Estimated by a model fitted to DFT

ML-estimated r2SCAN+rVV10 gives P-3m1 TiS2(0001) on P63/mmc SrAgP(10-12) an interface separation energy of 1.08 J m⁻².
ML-estimated r2SCAN+rVV10 predicts that Mg(0001)/Zr-terminated Zr₂SnC(0001) (211 MAX type) (remark: this method has passed no lab check, and failed one on pairs that react) has a work of interfacial separation per unit area of 2.4 J m⁻².
ML-estimated r2SCAN+rVV10 predicts that LaOF(100) with a MoP(0001) overlayer (remark: this method failed a lab check: work of separation) has an interface separation energy of 1.37 J m⁻².
ML-estimated r2SCAN+rVV10 gives InSb(110) with a Pb(111) overlayer (remark: this method failed a lab check: work of separation) an interface separation energy of 0.67 J m⁻².